# ML estimates for known or invented materials (not first-principles results)

We ran ML-r²SCAN+rVV10 on a learned potential's paths on vacancy-mediated O self-diffusion in monoclinic O8Sn2Ti3 (C2/m, No. 12) (ion charge: -2, path: the easiest) and found that its migration energy barrier is 0.79 eV.

When N migration by the vacancy mechanism in HgN (Fm-3m) (path: the easiest) is calculated with ML-r²SCAN on a learned potential's paths, the migration energy barrier is 1.23 eV.

When F migration by the vacancy mechanism in Ba2Zn2OSe2F2 (I4/mmm) (charge: -1, path: the easiest) is calculated with ML-HSE06 on a learned potential's paths, the migration energy barrier is 0.69 eV.

We ran ML-r²SCAN on a learned potential's paths on vacancy-mediated In self-diffusion in cubic Ce7In (Fm-3m, No. 225) (path: the easiest) and found that its migration energy barrier is 1.79 eV.

When Fe migration by the vacancy mechanism in FeNbO4 (C2/c) (charge: 3, path: the easiest) is calculated with ML-r²SCAN on a learned potential's paths, the migration energy barrier is 1.75 eV.

When La migration by the interstitial mechanism in La5AlSi2 (I4/mcm) (path: the easiest) is calculated with ML-r²SCAN on a learned potential's paths, the migration energy barrier is 0.27 eV.

We ran ML-r²SCAN on a learned potential's paths on Zn migration by the interstitial mechanism in ZnMoN2 (P63mc) (path: the easiest) and found that its migration energy barrier is 0.49 eV.

When vacancy-mediated O self-diffusion in triclinic C12H13N3O (P-1, No. 2) (ion charge: -2, path: the easiest) is calculated with ML-HSE06 on a learned potential's paths, the migration energy barrier is 1.26 eV.